# Approximate values from a learned model for known or invented materials (not calculations)

Ta2SiC (P6_3/mmc) by ML-PBEsol → intrinsic resistivity at 300 K 19.2 μΩ cm
CuZn(110) coating on KCl(001) by ML-r²SCAN+rVV10 with HSE06 band edges → n-SBH 3.38 eV
Ba6Te3Se2S (C2/m) by ML-HSE06 → predicted band gap E_g 2.37 eV
amorphous Ba47Hf37Ta16 oxide by ML-r²SCAN+rVV10 (remark: a learned potential made the glass) → modulus of elasticity 64 GPa
crystalline TaZr/amorphous Al2O3 by ML-r2SCAN (remark: a learned potential made the glass; this method failed a lab check) → effective work function 3.72 eV
Na(100) [Im-3m]/Cu2SiSe3(010) [Cc] by ML-r²SCAN+rVV10 with HSE06 band edges (remark: this method failed a lab check) → n-SBH 0.25 eV
TlPmTe2 (P3m1), temperature: 300 by ML-r2SCAN → mean κ_lat at 300 K with no phonon–isotope scattering (r2SCAN phonon BTE) 0.95 W/m-K
Ti3O(0001) [P-31c] on a MoTe2(0001) [P6_3/mmc] substrate by ML-r²SCAN+rVV10 (remark: this method failed a lab check) → ideal work of separation 1.65 J m⁻²
Cu(111) [Fm-3m]/ZnCN2(100) [I-42d] by ML-r²SCAN+rVV10 with HSE06 band edges (remark: this method failed a lab check) → n-SBH 2.63 eV
InGaP2(112) [P-4m2] [zincblende (110)] on top of InGaAs2(112) [P-4m2] [zincblende (110)] by ML-r²SCAN+rVV10 with HSE06 band edges → valence band offset ΔE_v (positive if lower in InGaAs2) -0.44 eV
La2Hf2O7 (Cmc2_1), (010) face, from the bulk band edges by ML-HSE06 → ionization energy 7.43 eV
YBiSe3 (Ama2) by ML-r²SCAN+rVV10 → m_h* 0.77 m_e
InNi3C4 (Cc) by ML-r²SCAN+rVV10 → plasma frequency ω_p 2.52 eV
PbSnS2 (Pmc2_1), (112) face by ML-r²SCAN+rVV10 → surface energy σ 0.48 J m⁻²
ZrNbO3N (Amm2), (010) surface by ML-r2SCAN → ionization energy 6.87 eV
Y3Ta12Ge3Se7 (Pmma) by ML-r²SCAN+rVV10 → formation energy from the elements -0.87 eV per atom
NH4FeBr3 (P1), iron–nitrogen anti-site defect pair, charge: 0 by ML-r2SCAN → E_f (close antisite pair) 2.35 eV
amorphous SiO2/HfO2 with a mixed-oxide dipole layer (50% Li, 50% Mg) by ML-r2SCAN (remark: a learned potential made the glass; this method failed a lab check; the HfO2 is largely crystalline) → threshold voltage shift -0.658 V
amorphous HfO2-ZrO2 (molar ratio 83:17) by ML-r²SCAN with HSE06's shift (remark: a learned potential made the glass; this method failed a lab check) → predicted Tauc band gap 5.33 eV
CaBi2Ta2O9 (Cmc2_1) by ML-r2SCAN → mean κ_lat at 300 K with no phonon–isotope scattering (r2SCAN phonon BTE) 1.58 W/m-K
amorphous FeSrO4/GaN gate stack by ML-r²SCAN with hybrid band edges (remark: a learned potential made the glass; this method failed a lab check) → conduction-edge offset (FeSrO4 minus GaN) 1.29 eV
BaTiO3/Sr0.5Ca0.5Hf0.25Sn0.75O3 on SrTiO3(001) by an ML model of a dielectric-dependent hybrid+SOC (remark: this method failed a lab check) → conduction band offset ΔE_c (positive if lower in BaTiO3) 1.52 eV
Ti3Co on amorphous HfSiO4 by ML-r2SCAN (remark: a learned potential made the glass; this method failed a lab check) → effective work function 3.92 eV
amorphous SiO2/HfO2 with a mixed-oxide dipole layer (75% Th, 25% Ti) by ML-r2SCAN (remark: a learned potential made the glass; this method failed a lab check; the HfO2 is largely crystalline) → threshold voltage shift -0.299 V